formula & symmetry & method & optical dielectric constant \\
\hline
gadolinium copper oxide Gd2CuO4 & I4/mmm & ML-r2SCAN and HSE06 & 4.8 \\